Machine-learning estimates, not calculations

ML-r2SCAN predicts that the interstitial Fe atom in the +3 charge state in 4H-SiC has a hopping barrier for long-range diffusion of 2.74 eV.
ML-estimated HSE06 predicts that a Na atom at an interstitial site beside W replacing a Hf atom in monoclinic HfO2 has a complex binding energy for total charge +1 of 0.15 eV.